ML estimates for real and hypothetical materials:

When a Lu gate on HfO2 is calculated with ML-r²SCAN (remark: a learned potential made the glass; this method failed a lab check), the effective work function is 3.34 eV.

When a crystalline Zr3MoC4 gate on HfSiO4 is calculated with ML-r²SCAN (remark: a learned potential made the glass; this method failed a lab check), the effective work function is 4.35 eV.